Neural-network predictions for materials that may not exist (not simulated directly):

[ML-r²SCAN] Ni4YbN2 [P4_2/mnm]: Q_LSP (−ε′/ε″) at 633 nm = 0.15
[ML-r²SCAN] AuNi2Co3Al5Ba8 [P4_2/m]: Q_LSP (−ε′/ε″) at 633 nm = 0.09
[ML-r²SCAN] Pd2AuSc2 [Immm]: Q_LSP (−ε′/ε″) at 633 nm = 0.08
[ML-r²SCAN] RhAgSb [F-43m]: Q_LSP (−ε′/ε″) at 633 nm = 0.38